Q: What does ML-r2SCAN+rVV10 with HSE06 band edges give for a Ni$_3$N(10$\bar{1}$1)/Ba$_5$Nb$_4$O$_{15}$(0001) stack (remark: this method failed a lab check)?
A: The electron barrier is 0.38 eV.

Q: What does ML-r2SCAN with hybrid band edges give for an a-Al$_{0.5}$La$_{0.5}$O$_{1.29}$N$_{0.14}$/InGaP$_2$ gate stack (remark: a learned potential made the glass; this method failed a lab check)?
A: The electron barrier is 1.96 eV.

Task: estimate the ML-r2SCAN result for palladium in molybdenum at 500 K.
Answer: free energy of segregation to grain boundaries -1.19 eV

Q: What does ML-HSE06 with spin–orbit coupling give for an InGaP (In content 25%)/GaAsP (P content 18.75%) heterostructure, strained to Al$_{0.8125}$Ga$_{0.1875}$As (110) (remark: this method failed a lab check)?
A: The electron barrier from the first layer into the second is -0.16 eV.

Task: estimate the ML-HSE06 result for the (10-10) surface of SrCaSb4O12 in P-31m (from the bulk band edges).
Answer: ionization potential 8.54 eV

Q: What does ML-r2SCAN+rVV10 give for BeCd$_{13}$Ge$_2$Te$_{18}$ in P$\bar{1}$?
A: The mean electron mass is 0.235 electron masses.

Task: estimate the ML-r2SCAN result for a (001) slab of Sr$_2$PrSbO$_6$ in P2$_1$/c.
Answer: surface energy 1.09 J/m²

Q: What does ML-r2SCAN+rVV10 give for Si$_{0.67}$La$_{0.28}$Sr$_{0.05}$O$_{1.81}$ glass (remark: a learned potential made the glass)?
A: The density is 3.76 g/cm³.

Q: What does ML-r2SCAN give for a (0001) slab of Ti$_2$RuC$_2$As$_2$ in P$\bar{3}$m1?
A: The work function is 5.47 eV.

Q: What does ML-HSE06 give for a (116) slab of Zn$_2$SnS$_4$ in I$\bar{4}$2m (from the bulk band edges)?
A: The ionization potential is 7.11 eV.

Q: What does ML-r2SCAN give for a neutral Si vacancy in Ca$_3$In$_6$Si$_3$Sn$_3$Pt$_4$ in P6$_3$/mmc (Si-rich chemical potentials)?
A: The defect formation energy is 0.94 eV.

Q: What does ML-r2SCAN with HSE06 band edges give for TaNi2Ga on GaP(001) (remark: this method failed a lab check)?
A: The electron barrier is 1.13 eV.